# Approximate values from a learned model for materials that may not exist (not first-principles results)

We ran ML-r²SCAN+rVV10 with HSE06 band edges on the 1L-Bi₂Se₃/IrO₂ (110) interface (remark: this method failed a lab check) and found that its electron injection barrier is -0.23 eV.
When amorphous Na55Lu23Si12Al10 oxide is calculated with ML-r²SCAN (remark: a learned potential made the glass), the static dielectric constant is 9.3.
We ran ML-r²SCAN+rVV10 with HSE06 band edges on CuI (110) [F4̄3m] on top of Ca₂Pt₃O₈ (0001) [R3̄m] and found that its Ev(CuI) - Ev(Ca₂Pt₃O₈) is 0.05 eV.
We ran ML-r²SCAN on LuCdAsSe [Pnma] and found that its clamped-ion permittivity ε∞ computed with the r2SCAN functional is 9.5.
We ran ML-r²SCAN+rVV10 with HSE06 band edges on the 1L-GaSe/Ni (100) interface (remark: this method failed a lab check) and found that its electron injection barrier is 0.94 eV.
When copper(I) aluminate (CuAlO₂) [R3̄m] is calculated with ML-r²SCAN (remark: without LO-TO splitting), the highest phonon wavenumber at q = 0 (without LO–TO splitting) is 805 cm^-1.
When Li₃Mg₂RhO₆ [C2/m] is calculated with ML-HSE06, the predicted electronic band gap is 1.11 eV.
When the (101̄0) face of tungstic oxide (WO₃) [P6₃/m] is calculated with ML-r²SCAN+U+rVV10, the surface formation energy is 0.35 J m-2.